Surrogate-model predictions

According to ML-predicted DFT-HSE06, N(O)-Sc(Hf) in monoclinic hafnium oxide (P21/c, #14) has a complex binding energy for N(O)^4+ + Sc(Hf)^- ⇌ (N(O)–Sc(Hf))^3+ (> 0 is attractive) of 1.47 eV.
At the estimated DFT-HSE06 level, Cd(Al)-Li(i) in α-alumina (R-3c, #167) shows a complex binding energy for Fermi energy at the valence band edge (> 0 is attractive) of -0.04 eV.
At the surrogate DFT-HSE06 level, vanadium (V, which isn't a vacancy) on Si's site next to interstitial Cu in 4H-SiC (P63mc) shows a complex binding energy for vanadium(Si)^0 + Cu(i)^+ ⇌ (vanadium(Si)–Cu(i))^+ (> 0 is attractive) of 0.72 eV.